Surrogate-model predictions for known or invented materials (not simulated directly).

Formula	Symmetry	System	Functional	Remark	Result
ScAlCO	P6₃mc	N at the C position, in the growth regime where the defect forms most readily	ML-r²SCAN with HSE06 band edges	further charges may be stable	defect formation energy ΔH_D,q (q = +1, E_F = E_V) -1.03 eV
Ca2CoTe2Se	P21/c	-	ML-DFT-r2SCAN	-	bandwidth of the spin-wave dispersion 80 meV
InRhSbO6	I4mm	-	ML-r²SCAN+U	-	transverse elastic wave velocity v_t 3.43 km s⁻¹
CaCuIrAg₂	C2/c	-	ML-DFT-r2SCAN	-	cohesive energy including spin-orbit coupling 3.74 eV per atom